Estimated by a model fitted to DFT

Within estimated r2SCAN+rVV10, a film of CuSe2(101) on MgSe2(100) (remark: this method failed a lab check: work of separation) is found to have a work of interfacial separation of 0.72 J/m².

a film of Fe(100) on orthorhombic perovskite BaTiO3(100) was studied in estimated r2SCAN+rVV10 (remark: this method failed a lab check: work of separation), where its work of interfacial separation equals 3.21 J/m².

Within estimated r2SCAN+rVV10, Im-3m Nb(111) on P6/mmm YbSi2(11-20) is found to have a work of interfacial separation of 3.46 J/m².

P6422 TaSi2(10-11) on Fm-3m Rh2P(111) was studied in estimated r2SCAN+rVV10, where its work of interfacial separation equals 3.15 J/m².

a film of Co2MnSi(110) on Ta2B(101) was studied in estimated r2SCAN+rVV10, where its work of interfacial separation equals 4.44 J/m².

a film of AlInAs2(100) [zincblende (110)] on Ba2ZnAs2(110) was studied in estimated r2SCAN+rVV10, where its work of interfacial separation equals 0.81 J/m².

Within estimated r2SCAN+rVV10, a film of NbP(101) on CuSe2(101) is found to have a work of interfacial separation of 2.39 J/m².

Within estimated r2SCAN+rVV10, Pmmn Cu3Al(001) on I4/mmm Sm2O2Te(102) (remark: this method failed a lab check: work of separation) is found to have a work of interfacial separation of 1.23 J/m².

Within estimated r2SCAN+rVV10, P63/mmc Be(0001) on I4/m Ti5Se4(110) is found to have a work of interfacial separation of 1.22 J/m².

a film of Ta(100) on LaMg(110) was studied in estimated r2SCAN+rVV10, where its work of interfacial separation equals 2.75 J/m².

Cmcm ScSi(010) on Im-3m Li(100) was studied in estimated r2SCAN+rVV10, where its work of interfacial separation equals 1.3 J/m².

a film of 4H SiC(10-10) on Na2Te(111) was studied in estimated r2SCAN+rVV10, where its work of interfacial separation equals 0.79 J/m².